Machine-learning estimates for known or invented materials:

With ML-r2SCAN+rVV10 with HSE06 band edges, we obtain for Re(0001)/CaTiO3(001) a Schottky barrier height for electrons of 0.17 eV.

Calculations on Ga(010)/CuAlO2(01−12) with ML-r2SCAN+rVV10 with HSE06 band edges yield a Schottky barrier height for electrons of 1.73 eV.

Calculations on Cu(111)/CeO2(111) with ML-r2SCAN+rVV10 with HSE06 band edges yield a Schottky barrier height for electrons of 0.80 eV.

With ML-r2SCAN+rVV10 with HSE06 band edges, we obtain for Au(001)/Hf-terminated SrHfO3(101) a Schottky barrier height for electrons of 3.12 eV.

With ML-r2SCAN+rVV10 with HSE06 band edges, we obtain for Cu3Au(111) on HfO2(111) (baddeleyite structure) a Schottky barrier height for electrons of 1.92 eV.

With ML-r2SCAN+rVV10 with HSE06 band edges, we obtain for Pt(111) on C(111) (diamond structure) a Schottky barrier height for electrons of 3.94 eV.

With ML-r2SCAN+rVV10 with HSE06 band edges, we obtain for Os(0001) on Y2Si2O7(110) (thortveitite structure) a Schottky barrier height for electrons of 2.64 eV.

With ML-r2SCAN+rVV10 with HSE06 band edges, we obtain for Sb(0001)/LaPO4(001) a Schottky barrier height for electrons of 3.46 eV.

With ML-r2SCAN+rVV10 with HSE06 band edges, we obtain for Al3Sc(111)/baddeleyite-structured HfO2(111) a Schottky barrier height for electrons of 1.39 eV.

With ML-r2SCAN+rVV10 with HSE06 band edges, we obtain for Na(110)/Zr-terminated SrZrO3(101) a Schottky barrier height for electrons of 0.54 eV.

With ML-r2SCAN+rVV10 with HSE06 band edges, we obtain for Nb(110) on ZnTiO3(10−14) (ilmenite structure) a Schottky barrier height for electrons of 0.99 eV.

Calculations on Cu3Au(111) on NaTaO3(010) (orthorhombic perovskite structure) with ML-r2SCAN+rVV10 with HSE06 band edges yield a Schottky barrier height for electrons of 0.69 eV.